{"compound": "Zn₁₁Ce₃", "space_group": "Immm, orthorhombic", "method": "ML-r²SCAN", "permittivity at 633 nm (ε1)": -6}
{"compound": "C₁₃H₂₂SCu₂", "space_group": "P-1, triclinic", "method": "ML-HSE06", "predicted least direct gap [eV]": 4.2}
{"compound": "ZrC₂O₆", "space_group": "Pa-3, cubic", "method": "ML-r2SCAN+rVV10", "bulk over shear modulus": 3.0}
{"compound": "Au₆Sc₄MgSr", "space_group": "C2, monoclinic", "method": "ML-r²SCAN", "states at the Fermi level [per eV per atom]": 0.59}
{"compound": "MnCoF₆", "space_group": "P-31c, trigonal", "method": "ML-r2SCAN+U", "vibrational free energy (200 K) [meV/atom]": 48}
{"compound": "LiCo(TaO4)F", "space_group": "Fmm2", "method": "ML-r2SCAN+U", "distance to the next valence band of its spin [eV]": 0.02}
{"compound": "Mn₂Pt₄TiGe", "space_group": "P4/mmm, tetragonal", "method": "ML-r²SCAN", "formation energy with spin-orbit coupling [eV/atom]": -0.7}
{"compound": "Be₃PN", "space_group": "Cmc2₁, orthorhombic", "method": "ML-r2SCAN+SOC", "r2SCAN gap with the coupling [eV]": 1.8}